Output of a DFT surrogate

With ML-r2SCAN, we obtain for Ca2PtSi (Cmcm, orthorhombic) an imaginary dielectric function ε2 (interband only) at 0.75 eV of 13.4. With ML-r2SCAN, we obtain for Ta5Ru6Mn (Immm, orthorhombic) a ΔEf with SOC of -0.41 eV per atom. With ML-r2SCAN, we obtain for CaZn2Al3 (Pmc21, orthorhombic) an imaginary dielectric function ε2 (interband only) at 1.5 eV of 40.9. With ML-r2SCAN+rVV10, we obtain for the tetragonal BaTiO3(110)/tetragonal Ba2ZnN2(101) interface, coincidence cell 3 a minimum interfacial distance of 2.61 Å.